Machine-learning estimates, not calculations

- monoclinic HfZrO4 (space group Pc), boron-calcium pair (B_Zr–Ca_Hf), compositionally ordered alloy: surrogate hybrid DFT (HSE06) Eb for B_Zr (q = +1) + Ca_Hf (q = 0) → (B_Zr-Ca_Hf) (q = +1) (energy released on pairing) 1.64 eV
- HfO2 (space group Pca21), Cd on Hf's site next to interstitial Cr: ML-hybrid DFT (HSE06) Eb for Cd_Hf (q = -2) + Cr_i (q = 0) → (Cd_Hf-Cr_i) (q = -2) (energy released on pairing) 0.46 eV
- monoclinic InGaZnO4 (space group P2/m), iron-lithium pair (Fe_In–Li_Zn), compositionally ordered alloy: ML-estimated hybrid DFT (HSE06) Eb for p-type limit, EF = Ev (energy released on pairing) 0.05 eV
- GaN, fluorine-iron pair (F_i–Fe_i): surrogate hybrid DFT (HSE06) Eb for neutral defects (energy released on pairing) 2.96 eV